Estimates, from a fitted model

ML-estimated volume per atom [Å³]
UGaP = 20
BaUAsO6F = 15.5
AmSi2 = 18.6
UFeTe = 22
RbHfUZn5 = 21
Cs3UC5Se5Br5O2 = 31
Np4Zn5Ge6 = 19.5
AcIO = 27
Sr3LaPa3O12 = 15.6
Ba2Li2USe4O2 = 23
Ba8U3Cd3S18 = 27
Ca2NpAl2Ag7Pd2 = 19.7
Lu3UAl6Fe6Hg3 = 17.1
KUCuSe3 = 26